formula; symmetry; system; functional; remark; result
Hf6Si5; #72; (101) slab; ML-r2SCAN meta-GGA; -; work function 3.9 eV
CuAgAu; #12; -; ML-r2SCAN meta-GGA; -; plasma frequency 7.8 eV
elemental tin; #141; dilute Si solute; ML-r2SCAN meta-GGA; -; heat of solution from its element 0.9 eV
Sc3Co2Pt; #123; -; ML-r2SCAN meta-GGA; -; plasma frequency 4.5 eV
Ni3Ge; #221; (110) slab; ML-r2SCAN meta-GGA; -; work function 4.5 eV
Ca2Pt3Sb4; #139; -; ML-r2SCAN meta-GGA; -; estimated band gap 0.0 eV
amorphous Sb14Ag12Ge15Se59; -; -; ML-r²SCAN with HSE06's shift; "a learned potential made the glass; this method failed a lab check"; estimated Tauc gap 1.3 eV
Y2RhGaO6; C2/m; (310) surface; ML-r2SCAN meta-GGA; -; ionization energy 5.1 eV
Zn15PbGe16As8Sb24; P1; (1-11) surface; ML-r2SCAN meta-GGA; -; surface energy 0.6 J/m2
tricobalt phosphide; #223; (310) slab; ML-r2SCAN meta-GGA; -; surface energy 1.9 J/m2
RbB4CN3; Pmma; -; ML-r2SCAN meta-GGA; -; hole mass 0.7 m_e
PtF4 (100) [Fdd2]/La2Zr2O7 (110) [Fd-3m] heterostructure; -; -; ML-r²SCAN+rVV10 with HSE06 band edges; -; valence offset (film less substrate) -1.0 eV